A machine-learned model estimated all of the following values to approximate the stated functional; they are not calculations or measurements. Some random noise has been added.

We consider the NbPtSi/Ge(001) interface with an extra Hf atom between lattice sites (remark: an idealized interface), for which the surrogate r2SCAN meta-GGA interface segregation energy (referenced to the dopant inside the semiconductor, negative if the best interface site attracts it) is about -3.8 eV.
Estimated dopant segregation energy for Sc at an interstitial site at the plane of contact between CaGe$_2$ and Si(111) (remark: an idealized interface) (surrogate r2SCAN meta-GGA): about -1.0 eV.
The surrogate r2SCAN meta-GGA functional places the segregation energy (minimum dopant energy over interface sites minus its energy within the semiconductor) for an extra Sc atom between lattice sites at an interface site in the Cu (fcc)/Si(110) stack (remark: an idealized interface) at about -1.72 eV.
Next is the Ti_i defect where Er meets Si(001) (remark: an idealized interface), where surrogate r2SCAN meta-GGA puts the minimum segregation energy (interface minus semiconductor interior, at the most favourable site) at -1.3 eV.
As for one Na atom in an interstitial position at the junction of La$_{0.9}$Ga$_{0.1}$O$_{1.5}$ and SiGe(001) (remark: an idealized interface; a learned potential made the glass), the segregation energy (final minus initial energy as the dopant leaves the semiconductor interior for the best interface site) with surrogate r2SCAN meta-GGA comes out at about -3.2 eV.
Result for the Mn interstitial sitting between the TiAl$_3$ film and the Si(111) surface (remark: an idealized interface), surrogate r2SCAN meta-GGA level, interfacial dopant segregation energy: -3.1 eV.
For the segregation energy (energy change on moving the dopant from inside the semiconductor to its most stable interface site) for the K/SiGe(110) interface with a substitutional Se atom (remark: an idealized interface), the surrogate r2SCAN meta-GGA value is -3.1 eV.
Based on surrogate r2SCAN meta-GGA, the dopant segregation energy (best interface site relative to the semiconductor interior, negative if the interface is preferred) for Ta at an interstitial site sitting between the Al$_2$O$_3$ film and the Si$_3$Ge(001) surface (remark: an idealized interface; a learned potential made the glass) is estimated at about -1.6 eV.
With the surrogate r2SCAN meta-GGA functional, the segregation energy (best interface site versus semiconductor bulk, negative values favour pile-up) for As at a site normally held by Si at the buried interface of Zr$_{0.9}$Y$_{0.1}$O$_{1.95}$-covered Si(001) (remark: an idealized interface; a learned potential made the glass) works out to -0.6 eV.
For one Cr atom in an interstitial position at the buried interface of PdGe-covered Si(001) (remark: an idealized interface), we find the surrogate r2SCAN meta-GGA bulk-to-interface segregation energy to be about -1.6 eV.
The surrogate r2SCAN meta-GGA value of the segregation energy (dopant energy at the best interface site minus that inside the semiconductor) for FeCo$_2$Si on Si(110) with one Ta atom in an interstitial position at the interface (remark: an idealized interface) is -3.27 eV.
Surrogate r2SCAN meta-GGA | interstitial Co at the interface of Si(110) with an overlayer of Zr$_5$Ge$_3$ (Mn5Si3 type) (remark: an idealized interface) | dopant segregation energy | -2.06 eV
For a system consisting of the vanadium interstitial sitting between the Ta$_3$Sn film and the Si(110) surface (remark: an idealized interface), the surrogate r2SCAN meta-GGA energy of segregation (dopant at the optimal interface site minus dopant in the semiconductor) is -2.8 eV.
